Estimated by a model fitted to DFT

Formula  Functional  Remark  Result
interface between palladium (111) and WSi-ended pentatungsten trisilicide (110)  ML-estimated r2SCAN+rVV10  this method has passed no lab check, and failed one on pairs that react  reversible work per unit area to separate the interface into two free surfaces 4.8 J/m2
strontium titanate (110) with a cobalt monosilicide (110) overlayer  ML-estimated r2SCAN+rVV10  this method failed a lab check: work of separation  work per unit area to separate the interface into two free surfaces 1.3 J/m2
Cmcm ZrTe5(010) on C2/m Y2Si2O7(110)  ML-estimated r2SCAN+rVV10  this method failed a lab check: work of separation  work per unit area to separate the interface into two free surfaces 0.3 J/m2
scandium trialuminide (111) with a Zr3Al3C5 (0001) overlayer  ML-estimated r2SCAN+rVV10  -  work per unit area to separate the interface into two free surfaces 2.6 J/m2
Pmmn Cu3Al(001) on R32 Ni3Se2(10-11)  ML-estimated r2SCAN+rVV10  -  work per unit area to separate the interface into two free surfaces 1.6 J/m2
indium nitride (11-20) with a platinum (110) overlayer  ML-estimated r2SCAN+rVV10  this method failed a lab check: work of separation  work per unit area to separate the interface into two free surfaces 2.8 J/m2
RbTmS2 (10-11) with a zirconium trialuminide (001) overlayer  ML-estimated r2SCAN+rVV10  this method failed a lab check: work of separation  work per unit area to separate the interface into two free surfaces 0.8 J/m2
indium nitride (10-10) with a Cs2PtC2 (10-10) overlayer  ML-estimated r2SCAN+rVV10  -  work per unit area to separate the interface into two free surfaces 0.6 J/m2
titanium dioxide (101) (I41/amd) with a beryllium selenide (110) overlayer  ML-estimated r2SCAN+rVV10  -  work per unit area to separate the interface into two free surfaces 1.2 J/m2
BaAg2 (011) with a BaNbO3 (110) overlayer  ML-estimated r2SCAN+rVV10  -  work per unit area to separate the interface into two free surfaces 1.1 J/m2
Cs2Se3 (110) with a mercuric fluoride (111) overlayer  ML-estimated r2SCAN+rVV10  -  work per unit area to separate the interface into two free surfaces 0.9 J/m2
chromium tribromide (0001) with a Sc3InN (111) overlayer  ML-estimated r2SCAN+rVV10  this method failed a lab check: work of separation  work per unit area to separate the interface into two free surfaces 1.4 J/m2
P63/mmc Re(10-10) on F-43m GaN(100)  ML-estimated r2SCAN+rVV10  this method failed a lab check: work of separation  work per unit area to separate the interface into two free surfaces 5 J/m2
P63mc ZnS(0001)A on R-3m Bi2Te2S(0001)  ML-estimated r2SCAN+rVV10  -  work per unit area to separate the interface into two free surfaces 0.2 J/m2
neodymium monosulfide (100) with a TaNi2 (110) overlayer  ML-estimated r2SCAN+rVV10  -  work per unit area to separate the interface into two free surfaces 2.2 J/m2
Fm-3m TiC(100) on P6/mmm LaGa2(0001)  ML-estimated r2SCAN+rVV10  -  work per unit area to separate the interface into two free surfaces 2.2 J/m2
ruthenium aluminide (110) with a titanium nitride (100) overlayer  ML-estimated r2SCAN+rVV10  -  work per unit area to separate the interface into two free surfaces 2.8 J/m2
dicobalt silicide (100) with an yttrium tetraboride (001) overlayer  ML-estimated r2SCAN+rVV10  -  work per unit area to separate the interface into two free surfaces 4.6 J/m2
nickel diantimonide (010) with an yttrium dodecaboride (111) overlayer  ML-estimated r2SCAN+rVV10  -  work per unit area to separate the interface into two free surfaces 1.7 J/m2
P63/mmc Ti2AlN(0001) on R-3c Cr2O3(0001)  ML-estimated r2SCAN+rVV10  this method failed a lab check: work of separation  work per unit area to separate the interface into two free surfaces 4 J/m2
thallium indium diselenide (110) with a CoSn (10-10) overlayer  ML-estimated r2SCAN+rVV10  this method failed a lab check: work of separation  work per unit area to separate the interface into two free surfaces 1.4 J/m2
Fm-3m RbBr(100) on Fm-3m K2PtCl6(100)  ML-estimated r2SCAN+rVV10  -  work per unit area to separate the interface into two free surfaces 0.2 J/m2
AlGaN2 (010) [wurtzite (10-10)] with a 4H silicon carbide (0001)B overlayer  ML-estimated r2SCAN+rVV10  -  work per unit area to separate the interface into two free surfaces 3.2 J/m2
yttrium nitride (100) with a barium bromide (100) overlayer  ML-estimated r2SCAN+rVV10  -  work per unit area to separate the interface into two free surfaces 0.4 J/m2
LaPd3 (110) with a dimolybdenum nitride (001) overlayer  ML-estimated r2SCAN+rVV10  -  work per unit area to separate the interface into two free surfaces 3 J/m2
Cu3Au (111) with an iridium oxide (101) overlayer  ML-estimated r2SCAN+rVV10  -  work per unit area to separate the interface into two free surfaces 2.2 J/m2
iridium (100) with a ZrNi3 (0001) overlayer  ML-estimated r2SCAN+rVV10  -  work per unit area to separate the interface into two free surfaces 5.4 J/m2
P-3m1 SnSe2(0001) on P63mc GaN(0001)A  ML-estimated r2SCAN+rVV10  -  work per unit area to separate the interface into two free surfaces 0.8 J/m2
YGa2 (0001) with a thulium (10-11) overlayer  ML-estimated r2SCAN+rVV10  -  work per unit area to separate the interface into two free surfaces 2.8 J/m2
P6/mmm LaZn5(0001) on P63/mmc Ti2AlN(0001)  ML-estimated r2SCAN+rVV10  -  work per unit area to separate the interface into two free surfaces 3.9 J/m2
barium orthovanadate (01-12) with a Cr5B3 (101) overlayer  ML-estimated r2SCAN+rVV10  this method failed a lab check: work of separation  work per unit area to separate the interface into two free surfaces 1.6 J/m2
AgScO2 (01-12) with a PaAs2 (001) overlayer  ML-estimated r2SCAN+rVV10  this method failed a lab check: work of separation  work per unit area to separate the interface into two free surfaces 1.5 J/m2